# Estimates from a network trained on simulations for materials that may not exist (not first-principles results)

ML-HSE06 hybrid DFT predicts that Cs2W2O7 (cesium ditungstate) [P21212, #18] has a predicted band-gap energy of 4.2 eV. ML-HSE06 hybrid DFT predicts that ZnNiN(TaN4) [Pnma, #62] has a predicted band-gap energy of 1.3 eV.